Machine-learning estimates, not calculations

{"compound": "TiAl(101) on CaMoO4(001) (scheelite structure)", "method": "surrogate r2SCAN+rVV10", "remark": "this method failed a lab check: a work of adhesion's change between two substrates", "work of separation [J/m²]": 2}